Surrogate-model predictions

a cubic TiIr$_3$(100)/anti-PbCl2-type Cs$_2$S(100) junction was studied in surrogate r2SCAN+rVV10 (remark: this method failed a lab check: work of separation), where its W$_{sep}$ equals 0.7 J m-2.

W(110) on a B-terminated MgB$_2$(10$\bar{1}$4) substrate was studied in surrogate r2SCAN+rVV10 (remark: this method has passed no lab check, and failed one on pairs that react), where its W$_{sep}$ equals 3.5 J m-2.